Properties predicted by machine learning for real and hypothetical materials (not first-principles results)

Q: What does ML-r2SCAN+rVV10 give for Ba3Mg4Zr9TlAu3 [Pmc21, No. 26]?
A: The modulus of elasticity in shear is 26.0 GPa.

Task: estimate the ML-r2SCAN result for Sr2LaYGa4 [P2/m, No. 10].
Answer: modulus of elasticity in shear 25.9 GPa

Q: What does ML-r2SCAN+U give for ScMoO4 [P21/c, No. 14]?
A: The modulus of elasticity in shear is 96 GPa.

Task: estimate the ML-r2SCAN result for ZnC [Fm-3m, No. 225].
Answer: modulus of elasticity in shear 63 GPa

Q: What does ML-r2SCAN give for Ga15Mn8VO32 [P1, No. 1]?
A: The modulus of elasticity in shear is 58 GPa.

Q: What does ML-r2SCAN give for LaAu9Sn2 [P21/m, No. 11]?
A: The modulus of elasticity in shear is 17.6 GPa.

Q: What does ML-r2SCAN give for Pb2NiBiO6 [P21/c]?
A: The modulus of elasticity in shear is 52 GPa.

Task: estimate the ML-r2SCAN result for La2Zn6Sb [C2/m].
Answer: modulus of elasticity in shear 34.4 GPa

Task: estimate the ML-r2SCAN result for Ca6Ir5 [P-3m1].
Answer: modulus of elasticity in shear 26.6 GPa

Q: What does ML-r2SCAN+rVV10 give for KBiTeS [F-43m, No. 216]?
A: The modulus of elasticity in shear is 21.6 GPa.

Q: What does ML-r2SCAN+rVV10 give for Ge3As3P [P3m1]?
A: The modulus of elasticity in shear is 32.3 GPa.

Task: estimate the ML-r2SCAN result for SrMgSiMoO7 [Pc, No. 7].
Answer: modulus of elasticity in shear 39.5 GPa